Surrogate-model predictions for possibly hypothetical materials (not simulated directly):

According to ML-r2SCAN+rVV10, Mo₂O₄(P₂O₇) in Pnma has a predicted band gap of 2.89 eV.

At the ML-DFT-r2SCAN level, La3Zn4Ge4 in R-3m shows a shear modulus G of 48.2 GPa.

At the ML-DFT-r2SCAN level, Sr₃Mg₂Zn₇ in R3̄m shows a bulk modulus of 43.9 GPa.

At the ML-DFT-HSE06 level, I_Te in ScInTe₃ in Pnma (remark: further charges may be stable) shows a (0/-1) defect level above the top of the valence band of 1.23 eV.